ML estimates for real and hypothetical materials

ML-r2SCAN+rVV10 with HSE06 band edges run on 1L phosphorene/Os(0001) interface (remark: this method failed a lab check) finished: electron barrier = 0.45 eV
ML-r2SCAN+rVV10 with HSE06 band edges run on 1L SnSe2/Bi(0001) interface (remark: this method failed a lab check) finished: electron barrier = 0.11 eV
ML-r2SCAN+rVV10 with HSE06 band edges run on 1L PbI2/Pd(100) interface (remark: this method failed a lab check) finished: electron barrier = 1.00 eV
ML-r2SCAN+rVV10 with HSE06 band edges run on 1L ZrSe2/Zn(10-10) interface (remark: this method failed a lab check) finished: electron barrier = 0.26 eV
ML-r2SCAN+rVV10 with HSE06 band edges run on monolayer antimonene on Pd(111) (remark: this method failed a lab check) finished: electron barrier = 1.01 eV
ML-r2SCAN+rVV10 with HSE06 band edges run on 1L MoSSe (S side down)/Sb(01-12) interface (remark: this method failed a lab check) finished: electron barrier = 0.24 eV
ML-r2SCAN+rVV10 with HSE06 band edges run on 1L phosphorene/Cu(111) interface (remark: this method failed a lab check) finished: electron barrier = 0.46 eV
ML-r2SCAN+rVV10 with HSE06 band edges run on 1L α-In2Se3 (octahedral In down)/TaN(100) interface (remark: this method failed a lab check) finished: electron barrier = -0.29 eV
ML-r2SCAN+rVV10 with HSE06 band edges run on monolayer InSe on Os(10-10) (remark: this method failed a lab check) finished: electron barrier = 1.02 eV
ML-r2SCAN+rVV10 with HSE06 band edges run on 1L PdSe2/In(001) interface (remark: this method failed a lab check) finished: electron barrier = 0.65 eV
ML-r2SCAN+rVV10 with HSE06 band edges run on 1L PtTe2/Pd(110) interface (remark: this method failed a lab check) finished: electron barrier = 1.04 eV
ML-r2SCAN+rVV10 with HSE06 band edges run on 1L WSi2N4/Ta(111) interface (remark: this method failed a lab check) finished: electron barrier = 0.15 eV
ML-r2SCAN+rVV10 with HSE06 band edges run on 1L PdS2/NbSe2 interface (remark: this method failed a lab check) finished: electron barrier = 1.49 eV
ML-r2SCAN+rVV10 with HSE06 band edges run on 1L WSi2N4/Re(0001) interface (remark: this method failed a lab check) finished: electron barrier = 0.88 eV
ML-r2SCAN+rVV10 with HSE06 band edges run on 1L BiOBr/ZrTe2 interface (remark: this method failed a lab check) finished: electron barrier = 0.13 eV
ML-r2SCAN+rVV10 with HSE06 band edges run on monolayer arsenene on Ti(11-20) (remark: this method failed a lab check) finished: electron barrier = 1.40 eV
ML-r2SCAN+rVV10 with HSE06 band edges run on 1L PtTe2/Zn(10-10) interface (remark: this method failed a lab check) finished: electron barrier = 0.70 eV
ML-r2SCAN+rVV10 with HSE06 band edges run on 1L BiOI/1T-TaSe2 interface (remark: this method failed a lab check) finished: electron barrier = 0.20 eV
ML-r2SCAN+rVV10 with HSE06 band edges run on 1L α-In2Se3 (tetrahedral In down)/Ga(010) interface (remark: this method failed a lab check) finished: electron barrier = 0.32 eV
ML-r2SCAN+rVV10 with HSE06 band edges run on 1L PdS2/Ir(111) interface (remark: this method failed a lab check) finished: electron barrier = 0.75 eV
ML-r2SCAN+rVV10 with HSE06 band edges run on monolayer SnS2 on HfN(100) (remark: this method failed a lab check) finished: electron barrier = 0.20 eV
ML-r2SCAN+rVV10 with HSE06 band edges run on 1L ZrSe2/MoSi2(110) interface (remark: this method failed a lab check) finished: electron barrier = 0.28 eV
ML-r2SCAN+rVV10 with HSE06 band edges run on 1L WSi2N4/Nb(110) interface (remark: this method failed a lab check) finished: electron barrier = 0.53 eV
ML-r2SCAN+rVV10 with HSE06 band edges run on 1L ZrS2/Sb(0001) interface (remark: this method failed a lab check) finished: electron barrier = 0.25 eV
ML-r2SCAN+rVV10 with HSE06 band edges run on 1L WSi2N4/Ag(110) interface (remark: this method failed a lab check) finished: electron barrier = 0.50 eV
ML-r2SCAN+rVV10 with HSE06 band edges run on 1L α-In2Se3 (tetrahedral In down)/TiC(100) interface (remark: this method failed a lab check) finished: electron barrier = 0.55 eV
ML-r2SCAN+rVV10 with HSE06 band edges run on 1L PdS2/IrO2(110) interface (remark: this method failed a lab check) finished: electron barrier = 1.14 eV
ML-r2SCAN+rVV10 with HSE06 band edges run on 1L GaTe/VN(100) interface (remark: this method failed a lab check) finished: electron barrier = 0.41 eV
ML-r2SCAN+rVV10 with HSE06 band edges run on monolayer WSSe (S side down) on Sb(01-12) (remark: this method failed a lab check) finished: electron barrier = 0.38 eV
ML-r2SCAN+rVV10 with HSE06 band edges run on 1L SnSe/VS2 interface (remark: this method failed a lab check) finished: electron barrier = 1.51 eV
ML-r2SCAN+rVV10 with HSE06 band edges run on 1L WSSe (Se side down)/Rh(111) interface (remark: this method failed a lab check) finished: electron barrier = 1.14 eV
ML-r2SCAN+rVV10 with HSE06 band edges run on 1L BiOI/Ti2CCl2 interface (remark: this method failed a lab check) finished: electron barrier = -0.04 eV